Surrogate-model predictions

Compound & Symmetry & Case & Functional & Remark & Result \\
\hline
tetragonal SrTiO3 & - & N_O substitutional defect adjacent to the Ca-on-Sr substitution & ML-estimated HSE06 & shallow levels aren't counted & thermodynamic charge transition level (+4/+3) from the valence band 1.46 eV \\
baddeleyite-type HfO2 & - & Al_Hf-Ni_i pair & surrogate HSE06 & shallow levels aren't counted & ε(+1/0) − E_V 2.56 eV \\
cuprite Cu2O & - & Li in place of one Cu atom paired with interstitial H & estimated HSE06 & shallow levels aren't counted & transition level above valence band (0/-1) 1.52 eV \\
bulk hexagonal BN & - & nearest-neighbor pair of a Sc_B substitution and Sb replacing a B atom & surrogate HSE06 & shallow levels aren't counted & transition level above valence band (-1/-2) 5.05 eV \\
wurtzite GaN & - & complex of F in place of one N atom and a Mn_i interstitial & ML-predicted HSE06 & shallow levels aren't counted & thermodynamic +1/0 level above the valence band 2.51 eV \\
zinc-blende SiGe & - & complex of antimony replacing a silicon atom and a N_i interstitial, an ordered alloy & ML-predicted HSE06 & shallow levels aren't counted & ε(+1/0) referenced to the valence band edge 0.15 eV \\
θ-Al2O3 & - & Nb substituting for Al as a nearest neighbour of Ge occupying one Al site & ML-predicted HSE06 & shallow levels aren't counted & thermodynamic charge transition level (+3/+2) from the valence band 2.69 eV \\
diamond-cubic Ge & - & Au_Ge-Si_Ge pair & surrogate HSE06 & shallow levels aren't counted & transition level above valence band (-1/-2) 0.69 eV \\
wurtzite AlN & - & one Mn atom in place of a host Al atom as a nearest neighbour of one Cl atom in an interstitial position & estimated HSE06 & shallow levels aren't counted & 0/-1 ionization level above the VBM 3.65 eV \\
m-zirconium dioxide & - & Ta incorporated on the Zr sublattice paired with a vanadium interstitial defect & surrogate DFT-HSE06 & shallow levels aren't counted & charge-state transition level (+2/+1) referenced to the VBM 3.79 eV \\
MgO & Fm-3m & Mn_i interstitial beside a Nb_Mg substitution & estimated HSE06 & shallow levels aren't counted & transition level above valence band (+3/+2) 3.01 eV \\
4H-SiC & - & first-neighbour pair formed by an interstitial O atom and interstitial Co & ML-predicted HSE06 & shallow levels aren't counted & transition level for +2/+1 relative to the VBM 0.64 eV \\